{"compound": "MnZrSe3", "space_group": "Pm-3m", "system": "migration of the Se vacancy, ion charge: -2, path: the easiest", "method": "ML-r²SCAN on a learned potential's paths", "E_mig [eV]": 0.71}
{"compound": "PtAlCrSe4", "space_group": "P-4m2", "method": "ML-r²SCAN+rVV10", "bulk modulus [GPa]": 77}
{"compound": "Zn(0001)–TiC(001) interface", "method": "ML-r²SCAN+rVV10", "remark": "this method failed a lab check", "W_sep [J/m2]": 1.53}
{"compound": "Ge2Si3As", "space_group": "R-3m", "system": "As vacancy", "method": "ML-DFT-HSE06", "remark": "further charges may be stable", "trap level Et − Ev (0/-1) [eV]": 0.36}
{"compound": "La8As4P3S (01-15)", "space_group": "R-3m", "method": "ML-DFT-r2SCAN", "surface energy σ [J/m2]": 0.76}
{"compound": "Te12H10Mn2N4O10", "space_group": "P21/c", "method": "ML-r²SCAN+rVV10", "predicted bandgap [eV]": 0.20}
{"compound": "WB2C4", "space_group": "Ibam", "method": "ML-DFT-PBEsol", "elastic shear modulus [GPa]": 208}
{"compound": "monolayer SnS2 on Mo(100)", "method": "ML-r²SCAN+rVV10", "ideal work of separation (unrelaxed) [J/m2]": 7.91}
{"compound": "RhSi10Ti4SbO32", "space_group": "Fmm2", "method": "ML-DFT-HSE06", "ΔHf [eV atom⁻¹]": -2.71}
{"compound": "NiPa2O6 (110)", "space_group": "P42/mnm", "method": "ML-DFT-r2SCAN", "r²SCAN adsorption energy of O [eV]": 2.33}
{"compound": "ZnBe2Se3", "space_group": "Fdd2", "system": "Zn interstitial", "method": "ML-r²SCAN with HSE06 band edges", "remark": "further charges may be stable", "trap level Et − Ev (0/-1) [eV]": 2.94}
{"compound": "Ba5Sr2Au2", "space_group": "P-3m1", "system": "one gold and one strontium atom with their lattice sites swapped, charge: 0", "method": "ML-DFT-r2SCAN", "close anti-site pair energy [eV]": 1.20}